## As₈Ge₂Mg₅P₄Si₂ (#8), substitutional Zn impurity at the Ge site (ZnGe)
ML-DFT-HSE06 results
remark: further charges may be stable
acceptor ionization energy (0/-): 0.23 eV

## Mg₂Nb₂O₇/silicon insulator-semiconductor interface
ML-r2SCAN with hybrid band edges results
remark: a learned potential made the glass; this method failed a lab check
ΔE_c (Mg₂Nb₂O₇ relative to Si): 0.63 eV

## Li₂O₁₃Zr₆ (#12)
ML-DFT-r2SCAN results
isotopically pure average lattice thermal conductivity at room temperature (r2SCAN, BTE): 5.4 W/mK

## Nb (Im-3m), dilute Mn solute
ML-DFT-r2SCAN results
impurity solution energy relative to its pure element: 0.19 eV

## amorphous Sb24Ta21Se55
ML-DFT-r2SCAN results
remark: a learned potential made the glass
ε_s: 22.3

## orthorhombic Ca₂Ge
ML-DFT-r2SCAN results
effective mass (holes): 0.43 m0

## aluminum arsenide (110) contacted by copper (110)
ML-r2SCAN+rVV10 with HSE06 band edges results
remark: this method failed a lab check
n-type Schottky barrier height: 0.91 eV

## GaPd₃Y₄ (#25), (110) facet
ML-r2SCAN+rVV10 results
work function φ: 3.49 eV

## KNaNi₂O₈V₂ (#11)
ML-r2SCAN+rVV10 results
shear modulus: 46.0 GPa

## LiMnTe2 (P3m1)
ML-optB86b-vdW results
formation enthalpy: -0.33 eV per atom

## a-Ta₁₇.₉Te₁₂.₄O₆₉.₇
ML-r2SCAN+rVV10 results
remark: a learned potential made the glass
Young's modulus: 70 GPa

## AlC₂CsO₆ (#9)
ML-DFT-r2SCAN results
effective mass (holes): 6.8 m0